tetragonal Sr3SiO5(110) covered by monoclinic ZrS3(001); ML-r2SCAN+rVV10 (remark: this method failed a lab check); work of separation 0.44 J m⁻²
Cs2ZrSe3 [Pnma]; ML-r²SCAN; electron effective mass 1.34 m_0
amorphous In31Sn30Zr23Hf16 oxide; ML-r2SCAN+rVV10 (remark: a learned potential made the glass); formation energy -2.54 eV atom⁻¹
SrGa2(01-11) surface [P-3m1]; an ML model of the study of adsorption in HSE06 (starting from r2SCAN+rVV10's structures); H adsorption energy (HSE06) -0.45 eV
cubic CaTe(100) covered by cubic NdSe(100); ML-r2SCAN+rVV10 (remark: this method failed a lab check); work of separation 0.64 J m⁻²
LaTaON2 [Pna21], N vacancy (V_N); ML-r2SCAN with HSE06 band edges (remark: further charges may be stable); (0/+) level relative to the valence band maximum 2.23 eV
Mg7Ga4 [C2/m]; ML-r²SCAN; modulus of rigidity (G) 23.6 GPa
amorphous SiO2-Al2O3-ZnO (molar ratio 75.1:10.5:14.4); ML-r²SCAN (remark: a learned potential made the glass); ε(0) 5.11
CrCoP2 [P63/mmc]; ML-r²SCAN; modulus of rigidity (G) 111 GPa
MgIr2 on Ge(110); ML-r2SCAN with HSE06 band edges (remark: this method failed a lab check); n-type barrier height 0.56 eV
Zn2NiTeO6(100) surface [C2/c]; ML-r2SCAN+U; surface energy γ 1.00 J m⁻²
MgPtO3(001) surface [C2/m]; ML-r2SCAN+U; E_vac − E_VBM 5.88 eV